Estimates, from a fitted model

For each compound: ML-estimated high-frequency dielectric constant; ML-estimated melting point [K]; ML-estimated Debye characteristic temperature [K]
Cu1.881Li0.209Zn1.06Ge0.95Se4 is 8.5, 1131, 265
CaLaGaS4 is 5.6, 1524, 284
orthorhombic YbScO$_{3}$ (Pnma) is 4.06, 2552, 497
tin carbide is 8.9, 1450, 465
Mg0.15Nb1.85Pb1.83O6.39 is 5.7, 1422, 305
Mg$_{0.92}$Fe$_{0.08}$O is 3.10, 2367, 869
RbCuF3 is 2.64, 1055, 303
SrY$_{6}$Zr$_{3}$SeS$_{15}$ is 7.6, 1722, 323